Neural-network predictions for possibly hypothetical materials (not calculations):

Calculations on CrB2 deposited on AlGaN2(000-1) with ML-r2SCAN with HSE06 band edges (remark: this method failed a lab check) yield an n-SBH of 1.6 eV.
With ML-r2SCAN with HSE06 band edges, we obtain for V3Pt deposited on AlGaN2(0001) (remark: this method failed a lab check) an n-SBH of 0.9 eV.
Calculations on BaSi6 deposited on Si(100), with segregated Zr with ML-r2SCAN with HSE06 band edges (remark: this method failed a lab check) yield an n-SBH of 0.3 eV.
With ML-r2SCAN with HSE06 band edges, we obtain for ErBi on ZnS(001) (remark: this method failed a lab check; 4f levels left out) an n-SBH of 0.8 eV.
With ML-r2SCAN with HSE06 band edges, we obtain for VIr3 on Si(110), with segregated C (remark: this method failed a lab check) an n-SBH of 0.7 eV.
Calculations on Au3In on ZnO(000-1) with ML-r2SCAN with HSE06 band edges (remark: this method failed a lab check) yield an n-SBH of 0.4 eV.
With ML-r2SCAN with HSE06 band edges, we obtain for Pd2Ga deposited on Ge(110) (remark: this method failed a lab check) an n-SBH of 0.6 eV.
Calculations on MgAg deposited on ZnO(10-10) with ML-r2SCAN with HSE06 band edges (remark: this method failed a lab check) yield an n-SBH of -0.2 eV.
With ML-r2SCAN with HSE06 band edges, we obtain for Ta2Ni on ZnO(000-1) (remark: this method failed a lab check) an n-SBH of 0.1 eV.
With ML-r2SCAN with HSE06 band edges, we obtain for RhTe deposited on AlGaAs2(001) (remark: this method failed a lab check) an n-SBH of 1.1 eV.
Calculations on YGe deposited on 3C-SiC(110) with ML-r2SCAN with HSE06 band edges (remark: this method failed a lab check) yield an n-SBH of 0.7 eV.
Calculations on Nb3Os deposited on CdTe(001) with ML-r2SCAN with HSE06 band edges (remark: this method failed a lab check) yield an n-SBH of 0.5 eV.